Values estimated by a neural network for real and hypothetical materials (not calculations).

We ran ML-r2SCAN meta-GGA on monoclinic SrYFeRuO₆ in Pc and found that its Young modulus is 202 GPa. We ran ML-r2SCAN meta-GGA on tetragonal SbAu₇ in I4/mmm and found that its Young modulus is 45.4 GPa. We ran ML-DFT (PBEsol) on Ni8RuRh2 in C2/m and found that its Young modulus is 287 GPa. We ran ML-r2SCAN+rVV10 on rhombohedral ZnMnF₄ in R-3m and found that its Young modulus is 87 GPa. When cubic AlSi₂₈C₃ in I-43m is calculated with ML-r2SCAN meta-GGA, the Young modulus is 165 GPa. We ran ML-r2SCAN meta-GGA on hexagonal La₂Fe₅Al₄ in P6/mmm and found that its Young modulus is 135 GPa. When tetragonal Ni₃Ga in I4/mcm is calculated with ML-r2SCAN meta-GGA, the Young modulus is 219 GPa. We ran ML-r2SCAN meta-GGA on orthorhombic Fe₂₁CoSn₅BAs₄ in Pnnm and found that its Young modulus is 141 GPa. We ran ML-r2SCAN meta-GGA on orthorhombic Hf₃Mg₃CuNi₂C in Cmm2 and found that its Young modulus is 155 GPa. When Ba6AlP3 in P21/m is calculated with ML-r2SCAN meta-GGA, the Young modulus is 29.9 GPa. When rhombohedral BiAsP₃ in R3m is calculated with ML-r2SCAN+rVV10, the Young modulus is 46.7 GPa. When rhombohedral LiTi₂Ta₂C₃O₂ in R-3m is calculated with ML-r2SCAN meta-GGA, the Young modulus is 270 GPa.